Estimated by a model fitted to DFT

The (Al_{In} + Mo_{In}) complex in bixbyite In2O3 (Ia-3, no. 206) was studied in ML-HSE06 (remark: shallow levels aren't counted), where its ε(2+/+) − Ev equals 2.43 eV.